# Estimates from a network trained on simulations for materials that may not exist (not calculations)

crystal; space group; functional; sub-gap reflectivity R
copper cobaltite; I41/amd, No. 141; ML-HSE; 0.179
CeW2O8; P-3m1, No. 164; ML-HSE; 0.101
Rb2GeCl6; Fm-3m, No. 225; ML-HSE; 0.0631
NaInH4P4O14; P-1; ML-HSE; 0.0470
Sm2Mo2O7; Pnnm, No. 58; ML-HSE; 0.167
SrAg2SnS4; I222, No. 23; ML-HSE; 0.170
Li2CdSiSe4; Pmn21, No. 31; ML-HSE; 0.141
Ca2MgSbAs; Cmc21, No. 36; ML-r²SCAN and r²SCAN+rVV10; 0.236